- Sr (001) bonded to Sr-terminated SrHfO3 (101): ML-r²SCAN+rVV10 (remark: this method failed a lab check) interface separation energy 0.88 J m⁻²
- Ni (001) bonded to YOF (0001): ML-r²SCAN+rVV10 (remark: this method failed a lab check) interface separation energy 0.62 J m⁻²
- Pt (111) bonded to VB (111): ML-r²SCAN+rVV10 (remark: this method failed a lab check) interface separation energy 4.81 J m⁻²
- Ru (0001) bonded to Sr2TiO4 (001): ML-r²SCAN+rVV10 (remark: this method failed a lab check) interface separation energy 1.03 J m⁻²
- Pt (111) bonded to Si-terminated CoSi (111): ML-r²SCAN+rVV10 (remark: this method failed a lab check) interface separation energy 3.94 J m⁻²
- Li(110) on WC-ended W2C(110) (ζ-Fe2N structure): ML-r²SCAN+rVV10 (remark: this method failed a lab check) interface separation energy 2.68 J m⁻²
- Al3Sc (111) bonded to baddeleyite-structured ZrO2 (−111): ML-r²SCAN+rVV10 (remark: this method failed a lab check) interface separation energy 1.21 J m⁻²
- Li (110) bonded to V2C (110): ML-r²SCAN+rVV10 (remark: this method failed a lab check) interface separation energy 2.23 J m⁻²
- Hf (0001) bonded to AlF3 (11−20): ML-r²SCAN+rVV10 (remark: this method failed a lab check) interface separation energy 1.18 J m⁻²
- Al (111) bonded to LaGaO3 (100): ML-r²SCAN+rVV10 (remark: this method failed a lab check) interface separation energy 1.49 J m⁻²
- NiAl (110) bonded to SnO (001): ML-r²SCAN+rVV10 (remark: this method failed a lab check) interface separation energy 1.02 J m⁻²
- Cu3Au (111) bonded to baddeleyite-structured ZrO2 (−111): ML-r²SCAN+rVV10 (remark: this method failed a lab check) interface separation energy 0.92 J m⁻²
- CuPd (110) bonded to B-terminated ReB2 (0001): ML-r²SCAN+rVV10 (remark: this method failed a lab check) interface separation energy 3.03 J m⁻²
- Al (111) bonded to SrF2 (110): ML-r²SCAN+rVV10 (remark: this method failed a lab check) interface separation energy 0.48 J m⁻²
- Al(111) on CeO2(110) (fluorite structure): ML-r²SCAN+rVV10 (remark: this method failed a lab check) interface separation energy 1.99 J m⁻²
- Sn(100) on WO3(010) (monoclinic tungsten trioxide structure): ML-r²SCAN+rVV10 (remark: this method failed a lab check) interface separation energy 0.53 J m⁻²